A fitted model's guesses for known or invented materials (not simulated directly).

According to ML-r2SCAN, hafnium oxide with an Ag3Mn metal gate (remark: a learned potential made the glass; this method failed a lab check) has an EWF of 4.0 eV.

At the ML-r2SCAN level, hafnium oxide with a crystalline NbPt metal gate, interfacial oxygen 4.5 nm⁻² (remark: a learned potential made the glass; this method failed a lab check) shows an EWF of 4.5 eV.

According to ML-r2SCAN, silica with a crystalline WAlC2 metal gate (remark: a learned potential made the glass; this method failed a lab check) has an EWF of 4.1 eV.

At the ML-r2SCAN level, hafnium oxide with a crystalline NbAlN2 metal gate (remark: a learned potential made the glass; this method failed a lab check) shows an EWF of 3.9 eV.

According to ML-r2SCAN, alumina with a gallium metal gate (remark: a learned potential made the glass; this method failed a lab check) has an EWF of 4.0 eV.

At the ML-r2SCAN level, hafnium oxide with a Pt3Ir metal gate, interfacial oxygen 2 nm⁻² (remark: a learned potential made the glass; this method failed a lab check) shows an EWF of 5.5 eV.

According to ML-r2SCAN, zirconia with an IrAl3 metal gate (remark: a learned potential made the glass; this method failed a lab check) has an EWF of 3.7 eV.

At the ML-r2SCAN level, hafnium silicate with a Ta3Cr metal gate (remark: a learned potential made the glass; this method failed a lab check) shows an EWF of 4.1 eV.

At the ML-r2SCAN level, alumina with a ScCo metal gate (remark: a learned potential made the glass; this method failed a lab check) shows an EWF of 3.5 eV.

At the ML-r2SCAN level, Sb3Be on amorphous HfO2 (remark: a learned potential made the glass; this method failed a lab check) shows an EWF of 3.9 eV.

According to ML-r2SCAN, silica with a crystalline Nb3ZrC4 metal gate (remark: a learned potential made the glass; this method failed a lab check) has an EWF of 4.0 eV.

At the ML-r2SCAN level, zirconia with a Mg3Ti metal gate (remark: a learned potential made the glass; this method failed a lab check) shows an EWF of 3.6 eV.

According to ML-r2SCAN, alumina with a SiSc metal gate (remark: a learned potential made the glass; this method failed a lab check) has an EWF of 3.6 eV.

At the ML-r2SCAN level, silica with a ruthenium aluminide metal gate (remark: a learned potential made the glass; this method failed a lab check) shows an EWF of 4.1 eV.

According to ML-r2SCAN, zirconia with a GaRu metal gate (remark: a learned potential made the glass; this method failed a lab check) has an EWF of 4.0 eV.

According to ML-r2SCAN, hafnium silicate with a Pt3Sb metal gate (remark: a learned potential made the glass; this method failed a lab check) has an EWF of 5.1 eV.